Rough figures, taken from calculations and perturbed at random

Formula & Case & Method & Remark & Complex binding energy for total charge -1 [eV] \\
\hline
monoclinic HfO2 & C_O-C_O complex & approximate HSE06 & a level of C_O–C_O may be missing & 4.05 \\